C3H4KN3OS3 (P-1, No. 2), at 300 K; ML-r²SCAN+U; monoisotopic lattice thermal conductivity 1.0 W/(m K)
Rh2Sm3La3S12 (Cmc2_1, No. 36); ML-r²SCAN+rVV10; isotropic average of the lattice thermal conductivity tensor at 300 K without isotopic disorder (phonon Boltzmann equation, r2SCAN meta-GGA) 2.3 W/(m K)
ordered Mg0.75Hg0.25Se (P-43m, No. 215), at 300 K; ML-r²SCAN+rVV10; monoisotopic lattice thermal conductivity 3.0 W/(m K)
C12H11NO3S2 (P-1); ML-r2SCAN meta-GGA; isotropic average of the lattice thermal conductivity tensor at 300 K without isotopic disorder (phonon Boltzmann equation, r2SCAN meta-GGA) 1.4 W/(m K)